* Lu4Si3Ge5O22 in I41/a: ML-r²SCAN+rVV10 K<sub>0</sub> 211 GPa